# Properties predicted by machine learning for materials that may not exist (not simulated directly)

compound & symmetry & functional & K0 [GPa] \\
\hline
ReRaO3 & #194 & ML-r2SCAN & 136 \\
Sn2GeOs2 & #121 & ML-r2SCAN & 163 \\